# Estimates from a network trained on simulations

LiCdVO4 (lithium cadmium vanadate) in #38
functional: ML-r²SCAN
remark: without LO-TO splitting
top optical phonon: 902 cm⁻¹

ZnAgBa3 in #12
functional: ML-r²SCAN
shear modulus: 7 GPa